Estimates from a network trained on simulations for materials that may not exist:

When ZnAsF5 (space group P21) is calculated with ML-HSE, the high-frequency dielectric constant is 2.3.

When RbSbSe3 (space group P21/c, #14) is calculated with ML-r2SCAN and r2SCAN+rVV10, the high-frequency dielectric constant is 6.5.

When Ra8Ca4Te3Se3S6 (space group P21/c, #14) is calculated with ML-r2SCAN and r2SCAN+rVV10, the high-frequency dielectric constant is 4.9.

We ran ML-r²SCAN on Rb3(SeO4)F (space group I4/mcm, #140) and found that its high-frequency dielectric constant is 2.3.

We ran ML-HSEsol on Cd4TeS3 (space group Pmn21) and found that its high-frequency dielectric constant is 5.6.

We ran ML-HSE on Ba3O2Te (space group I4/m, #87) and found that its high-frequency dielectric constant is 4.5.

When PdSi64 (space group P-43m, #215) is calculated with ML-HSE, the high-frequency dielectric constant is 12.

We ran ML-r²SCAN on Si5Sb2As3S15 (space group P213, #198) and found that its high-frequency dielectric constant is 5.5.

When ScFeO3 (space group R-3c, #167) is calculated with ML-r²SCAN, the high-frequency dielectric constant is 5.9.

We ran ML-HSE on NiSc2O4 (space group Cmc21, #36) and found that its high-frequency dielectric constant is 4.2.

We ran ML-r²SCAN on AgBi(IO3)4 (space group Cc) and found that its high-frequency dielectric constant is 4.5.

We ran ML-HSE on La2MnTiO6 (space group P21/c, #14) and found that its high-frequency dielectric constant is 4.8.

We ran ML-HSE06, on the structure from r2SCAN+rVV10 on GaVSe3 (space group Pnma) and found that its ε_∞ (HSE06) is 7.7.

When BaZr3S4F6 (space group P1, #1) is calculated with ML-r²SCAN, the high-frequency dielectric constant is 4.9.

When V2Se9 (space group C2/c, #15) is calculated with ML-r²SCAN, the high-frequency dielectric constant ε_∞ (r2SCAN) is 9.

When RbZnGaSe3 (space group Cmcm, #63) is calculated with ML-r²SCAN, the high-frequency dielectric constant ε_∞ (r2SCAN) is 5.5.

When Gd4Bi2O9 (space group P-3m1) is calculated with ML-HSE, the high-frequency dielectric constant is 4.5.

When Ca2MgS3 (space group C2/m) is calculated with ML-r²SCAN, the high-frequency dielectric constant ε_∞ (r2SCAN) is 4.8.

We ran ML-HSE06, on the structure from r2SCAN on BaPoO3 (space group R3c, #161) and found that its ε_∞ (HSE06) is 4.9.

When LiVS2 (space group P1) is calculated with ML-r²SCAN, the high-frequency dielectric constant is 10.

When TeP2SeS (space group R-3m, #166) is calculated with ML-HSE06+D3, the high-frequency dielectric constant is 22.

We ran ML-HSE on Cu2NiO4 (space group Fdd2, #43) and found that its high-frequency dielectric constant is 9.

We ran ML-HSE on LiPdPaS3 (space group Cmcm, #63) and found that its high-frequency dielectric constant is 8.

We ran ML-r2SCANh on NaAlO2 (space group Ima2, #46) and found that its high-frequency dielectric constant is 2.4.